Output of a DFT surrogate for known or invented materials (not first-principles results).

P-3m1 Ta2C(01-11) on I4/mmm Ba2PbO4(001)
functional: ML-r2SCAN+rVV10 with HSE06 band edges
remark: this method failed a lab check
electron Schottky barrier: -0.28 eV

BAs(111)A with an AlTi4N3(0001) overlayer, lattice match 3
functional: ML-r2SCAN+rVV10 with HSE06 band edges
remark: this method failed a lab check
electron Schottky barrier: 0.96 eV

Ag4SiO4(110) with a Pd(111) overlayer
functional: ML-r2SCAN+rVV10 with HSE06 band edges
remark: this method failed a lab check
electron Schottky barrier: 0.82 eV

PbS(100) with a Na(100) overlayer
functional: ML-r2SCAN+rVV10 with HSE06 band edges
remark: this method failed a lab check
electron Schottky barrier: -0.56 eV

SrGa2Te4(110) with a NbAs(101) overlayer, lattice match 2
functional: ML-r2SCAN+rVV10 with HSE06 band edges
remark: this method failed a lab check
electron Schottky barrier: 0.13 eV

ScTaO4(010) with a Zn(0001) overlayer
functional: ML-r2SCAN+rVV10 with HSE06 band edges
remark: this method failed a lab check
electron Schottky barrier: 1.32 eV

CuGaO2(01-12) with an Au(111) overlayer
functional: ML-r2SCAN+rVV10 with HSE06 band edges
remark: this method failed a lab check
electron Schottky barrier: 1.16 eV

Fm-3m Th(111) on Cmcm InPO4(011)
functional: ML-r2SCAN+rVV10 with HSE06 band edges
remark: this method failed a lab check
electron Schottky barrier: 0.73 eV

Fm-3m NdTe(100) on P-4m2 AlInP2(100) [zincblende (110)]
functional: ML-r2SCAN+rVV10 with HSE06 band edges
remark: this method failed a lab check; 4f levels left out
electron Schottky barrier: 0.95 eV

BiTaO4(010) with a ZrTe3(001) overlayer
functional: ML-r2SCAN+rVV10 with HSE06 band edges
remark: this method failed a lab check
electron Schottky barrier: 3.23 eV

HoNiSb(110) with a ScGe(111) overlayer
functional: ML-r2SCAN+rVV10 with HSE06 band edges
remark: this method failed a lab check; 4f levels left out
electron Schottky barrier: 0.14 eV

Zn2SiO4(21-31) with a TiB2(0001) overlayer
functional: ML-r2SCAN+rVV10 with HSE06 band edges
remark: this method failed a lab check
electron Schottky barrier: 0.66 eV

AlSb(110) with a Pt(100) overlayer
functional: ML-r2SCAN+rVV10 with HSE06 band edges
remark: this method failed a lab check
electron Schottky barrier: 0.97 eV

Fm-3m Ni(111) on P4/nmm LaOF(001), fit 3
functional: ML-r2SCAN+rVV10 with HSE06 band edges
remark: this method failed a lab check
electron Schottky barrier: 3.26 eV

AgCuS(001) with a CoSi2(111) overlayer
functional: ML-r2SCAN+rVV10 with HSE06 band edges
remark: this method failed a lab check
electron Schottky barrier: 0.76 eV

Ba3In2O6(001) with a MoSi2(001) overlayer
functional: ML-r2SCAN+rVV10 with HSE06 band edges
remark: this method failed a lab check
electron Schottky barrier: -0.35 eV

Ca3PN(110) with a MoP(0001) overlayer
functional: ML-r2SCAN+rVV10 with HSE06 band edges
remark: this method failed a lab check
electron Schottky barrier: 1.20 eV

Ga4GeO8(20-1) with an YCu5(10-10) overlayer
functional: ML-r2SCAN+rVV10 with HSE06 band edges
remark: this method failed a lab check
electron Schottky barrier: 0.26 eV

Cu2HgSiSe4(010) with a V(110) overlayer
functional: ML-r2SCAN+rVV10 with HSE06 band edges
remark: this method failed a lab check
electron Schottky barrier: 0.25 eV

orthorhombic SrZrO3(001) with an IrO2(100) overlayer
functional: ML-r2SCAN+rVV10 with HSE06 band edges
remark: this method failed a lab check
electron Schottky barrier: 2.35 eV

TlBiTe2(0001) with a Cr2AlC(0001) overlayer
functional: ML-r2SCAN+rVV10 with HSE06 band edges
remark: this method failed a lab check
electron Schottky barrier: -0.50 eV

rhombohedral MoS2(0001) with a TaN(10-10) (P-6m2) overlayer
functional: ML-r2SCAN+rVV10 with HSE06 band edges
remark: this method failed a lab check
electron Schottky barrier: 1.12 eV

P63/mmc Sr(10-11) on Pnma LaLuO3(100)
functional: ML-r2SCAN+rVV10 with HSE06 band edges
remark: this method failed a lab check
electron Schottky barrier: 1.91 eV

Li2ZrF6(10-10) with a ScPd3(100) overlayer
functional: ML-r2SCAN+rVV10 with HSE06 band edges
remark: this method failed a lab check
electron Schottky barrier: 1.34 eV

BaGeO3(001) with a TaN(10-10) (P-62m) overlayer
functional: ML-r2SCAN+rVV10 with HSE06 band edges
remark: this method failed a lab check
electron Schottky barrier: 0.36 eV

Mg2PN3(100) with an Ac(100) overlayer
functional: ML-r2SCAN+rVV10 with HSE06 band edges
remark: this method failed a lab check
electron Schottky barrier: 2.57 eV

PtO2(010) with a PtSn(10-10) overlayer
functional: ML-r2SCAN+rVV10 with HSE06 band edges
remark: this method failed a lab check
electron Schottky barrier: 0.95 eV

CaTiO3(010) with an YMg(110) overlayer
functional: ML-r2SCAN+rVV10 with HSE06 band edges
remark: this method failed a lab check
electron Schottky barrier: 0.13 eV

Ge2ON2(100) with a Ti2AlC(0001) overlayer
functional: ML-r2SCAN+rVV10 with HSE06 band edges
remark: this method failed a lab check
electron Schottky barrier: 1.39 eV

Pb2ZrTiO6(110) [perovskite (100)] with a Dy(10-10) overlayer
functional: ML-r2SCAN+rVV10 with HSE06 band edges
remark: this method failed a lab check; 4f levels left out
electron Schottky barrier: 0.27 eV

Fm-3m Co2FeSi(111) on R3m InSe(0001)
functional: ML-r2SCAN+rVV10 with HSE06 band edges
remark: this method failed a lab check
electron Schottky barrier: 0.48 eV

BeO(10-10) with an Al(111) overlayer
functional: ML-r2SCAN+rVV10 with HSE06 band edges
remark: this method failed a lab check
electron Schottky barrier: 4.49 eV